Estimated by a model fitted to DFT

formula & symmetry & system & theory & remark & result \\
\hline
cubic diamond (C) & - & N on C's site next to Na on C's site & ML-HSE06 & shallow levels aren't counted & energy of the +1/0 transition below the conduction band bottom 4.32 eV \\
theta-Al2O3 & - & C_i defect paired with Ga substituting for Al at nearest-neighbour distance & ML-estimated HSE06 & shallow levels aren't counted & depth of the +1/0 level below the CBM 3.42 eV \\
monoclinic ZrO2 & P21/c & complex of C substituting for O and a Cr atom at an interstitial site & ML-predicted HSE06 & shallow levels aren't counted & transition level below conduction band (+2/+1) 2.68 eV \\
zinc-blende AlAs & - & single Co interstitial as a nearest neighbour of Sc on the Al sublattice & ML-HSE06 & shallow levels aren't counted & charge transition level (+1/0) below the conduction band minimum 0.15 eV \\
monoclinic HfO2 & - & P_O substitutional defect as a nearest neighbour of substitutional Si on the Hf site & ML-estimated HSE06 & shallow levels aren't counted & CBM-referenced depth of ε(-1/-3) 0.13 eV \\
α-quartz SiO2 & - & nearest-neighbour configuration of a vacancy left by a missing Si atom and interstitial Na & ML-predicted HSE06 & shallow levels aren't counted & transition level below conduction band (+1/0) 5.64 eV \\
bixbyite Y2O3 & - & Hf on Y's site next to W on Y's site & ML-HSE06 & shallow levels aren't counted & -1/-2 transition level relative to the CBM (downward) 0.31 eV \\
bixbyite In2O3 & Ia-3 & Li on In's site next to S on O's site & surrogate HSE06 & shallow levels aren't counted & charge transition level (+2/0) below the conduction band minimum 0.77 eV \\
zinc-blende GaAs & F-43m & In_Ga-Ni_i complex & estimated HSE06 & shallow levels aren't counted & CBM-referenced depth of ε(+2/+1) 1.34 eV \\
3C-SiC & - & complex of P occupying one Si site and a single Ag atom replacing Si at nearest-neighbour separation & estimated HSE06 & shallow levels aren't counted & distance of the -1/-2 level below the conduction band 0.52 eV \\
zinc-blende ZnSe & - & N at an interstitial site with Ca occupying one Zn site as its nearest neighbour & ML-predicted HSE06 & shallow levels aren't counted & transition level below conduction band (+1/0) 1.86 eV \\
hafnon, HfSiO4 & - & Y on the Si sublattice next to one In atom in place of a host Si atom & ML-estimated HSE06 & shallow levels aren't counted & CBM-referenced depth of ε(-1/-2) 5.66 eV \\
tetragonal SrTiO3 & - & Be on Ti's site next to Sc on Ti's site & estimated HSE06 & shallow levels aren't counted & E_C − ε(0/-1) 2.85 eV \\
ZnTe & - & complex formed by the vanadium interstitial and a Zr-on-Zn substitution & estimated HSE06 & shallow levels aren't counted & trap depth Ec − Et (+/3+) 1.44 eV \\
sinoite (Si2N2O) & - & P_Si substitution beside Cu at a Si site & surrogate HSE06 & shallow levels aren't counted & +1/0 transition level relative to the CBM (downward) 6.09 eV \\
zinc-blende SiGe & F-43m & 1NN complex of one P atom in place of a host Si atom with the K-on-Ge substitution, an ordered alloy & ML-predicted HSE06 & shallow levels aren't counted & transition level below conduction band (-1/-2) 0.29 eV \\
zinc-blende GaP & F-43m & Te on the P site beside Sr on the Ga site & estimated HSE06 & shallow levels aren't counted & distance of the +1/0 level below the conduction band 2.23 eV \\
wurtzite GaN & - & F at a site normally held by N directly beside substitutional Br on the N site & surrogate HSE06 & shallow levels aren't counted & distance of the +4/+2 level below the conduction band 1.64 eV \\
beta-Ga2O3 & - & As on O's site next to interstitial Fe & ML-estimated HSE06 & shallow levels aren't counted & E_C − ε(+5/+3) 2.99 eV \\
MgO & Fm-3m & Cu at an interstitial site with Nb occupying one Mg site as its nearest neighbour & ML-predicted HSE06 & shallow levels aren't counted & transition level below conduction band (0/-1) 0.7 eV \\
wurtzite BeO & - & nearest-neighbor pair of an extra, interstitial H atom and Ni substituting for Be & ML-predicted HSE06 & shallow levels aren't counted & CBM-referenced depth of ε(-1/-2) 2.05 eV \\
rhombohedral LaAlO3 & - & Zn at a La site next to a H atom at an interstitial site & ML-estimated HSE06 & shallow levels aren't counted & transition level below conduction band (+1/0) 4.95 eV \\
β-Si3N4 & P63/m & substitutional boron on the silicon sublattice paired with carbon substituting for nitrogen & estimated HSE06 & shallow levels aren't counted & depth of the -1/-2 level below the CBM 2.53 eV \\
silicon & - & Pd_Si-Si_i complex & ML-estimated HSE06 & shallow levels aren't counted & depth of the 0/-1 level below the CBM 0.18 eV \\